Learned estimates of DFT results.

formula; theory; density [g/cm³]
amorphous Si83Ta17 oxide; an ML model of a learned potential; 3.02
amorphous Sb32Te40Se28; an ML model of a learned potential; 5.69
amorphous Sb93Al7 oxide; an ML model of a learned potential; 4.33
amorphous Mg oxynitride with 5% N; an ML model of a learned potential; 2.87
Ge–Sb–S glass (12 at.% Ge, 26 at.% Sb and 62 at.% S); an ML model of a learned potential; 3.50
amorphous Si63Sc21Mg16 oxide; an ML model of a learned potential; 2.61
SiLaOx glass (Si:La = 59:41); an ML model of a learned potential; 4.11
amorphous La41Si39Sr20 oxynitride with 25% N; an ML model of a learned potential; 4.77
Si-Al-Sc-O-N glass (cation ratio Si:Al:Sc = 47:44:9, N/(N+O) = 0.14); an ML model of a learned potential; 2.73
amorphous Ta60Si34La6 oxynitride with 40% N; an ML model of a learned potential; 6.09
amorphous Si67Sc33 oxide; an ML model of a learned potential; 2.61
As–Sb–Se glass (60 at.% As, 22 at.% Sb and 18 at.% Se); an ML model of a learned potential; 5.08